These calculated values have been blurred a little, so none is exact

Compound & Space group & System & Theory & Remark & Result \\
\hline
alpha-quartz SiO2 & P3221 & Al on Si's site next to S on O's site & approximate HSE06 & - & (2+/1+) thermodynamic transition level above the valence band edge 2.08 eV \\
bixbyite In2O3 & Ia-3 & N on O's site next to Zn on In's site & approximate HSE06 & - & (2+/1+) thermodynamic transition level above the valence band edge 1.94 eV \\
InGaZnO4 & P2/m & W on In's site next to a vacancy of Zn, an ordered alloy & approximate HSE06 & - & (2+/1+) thermodynamic transition level above the valence band edge 0.6 eV \\
fluorite CaF₂ & - & fluorine–sodium complex (Fᵢ–Na_Ca) & approximate HSE06 & - & pair binding energy for n-type limit, EF = Ec (> 0 is attractive) -0.15 eV \\
rhombohedral perovskite AlLaO₃ & - & vacancy–calcium complex (Vac_O–Ca_La) & approximate HSE06 & - & (1+/0) thermodynamic transition level above the valence band edge 3.5 eV \\
β-Si3N4 & P63/m & P on Si's site & approximate HSE06 & - & (1+/1-) thermodynamic transition level below the conduction band edge 1.43 eV \\
Si & - & oxygen–tellurium complex (Oᵢ–Te_Si) & approximate HSE06 & - & (2+/1+) thermodynamic transition level above the valence band edge 0.97 eV \\
2H-Se₂W & P6₃/mmc, #194 & vacancy–tantalum complex (Vac_W–Ta_W) & approximate HSE06 & - & pair binding energy for (Ta_W–Vac_W)⁰ from Ta_W¹⁻ + Vac_W⁰ + h⁺ (> 0 is attractive) 0.61 eV \\
cubic O₃Y₂ & Ia-3, #206 & nitrogen–nitrogen complex (N_O–N_O) & approximate HSE06 & N_O–N_O(+4) may not be converged; the host may rearrange around N_O–N_O(+4) & pair binding energy for (N_O–N_O)⁴⁺ from N_O²⁺ + N_O²⁺ (> 0 is attractive) 3.2 eV \\
AlN & - & zirconium–boron complex (Zr_Al–B_Al) & approximate HSE06 & - & pair binding energy for neutral defects (> 0 is attractive) 0.29 eV \\
ordered Hf₀.₅Zr₀.₅O₂ & Pc, #7 & oxygen–tantalum complex (Oᵢ–Ta_Hf), an ordered alloy & approximate HSE06 & the host may rearrange around Ta_Hf–O_i(-4); some electrons of Ta_Hf–O_i(-4) may be the host's own & pair binding energy for (Ta_Hf–Oᵢ)⁴⁻ from Ta_Hf²⁻ + Oᵢ²⁻ (> 0 is attractive) -0.66 eV \\
tetragonal SrTiO3 & I4/mcm & Al on Ti's site next to Nb on Ti's site & approximate HSE06 & sensitive to the host's soft mode; the perfect host can distort, which the reference lacks & pair binding energy for (Al_Ti–Nb_Ti)⁰ from Al_Ti¹⁻ + Nb_Ti¹⁺ (> 0 is attractive) 0.1 eV \\
h-BN & P63/mmc & Mg on B's site next to Si on B's site & approximate HSE06 & the host may rearrange around Mg_B–Si_B(-1) & pair binding energy for (Mg_B–Si_B)¹⁻ from Mg_B¹⁻ + Si_B⁰ (> 0 is attractive) 0.9 eV \\
4H-CSi & - & carbon–magnesium complex (Cᵢ–Mg_Si) & approximate HSE06 & Mg_Si–C_i(+2) can rearrange into a lower defect; Mg_Si–C_i can rearrange into a lower defect & pair binding energy for (Mg_Si–Cᵢ)²⁺ from Mg_Si⁰ + Cᵢ²⁺ (> 0 is attractive) 2.99 eV \\
O₂Ti & I4₁/amd, #141 & diffusion of interstitial sulfur, anatase, q=+2 & approximate r2SCAN & - & migration energy (Em) for three-dimensional transport 1.14 eV \\
GaN & - & fluorine–aluminum complex (Fᵢ–Al_Ga) & approximate HSE06 & Al_Ga–F_i can rearrange into a lower defect & (1+/1-) thermodynamic transition level above the valence band edge 0.79 eV \\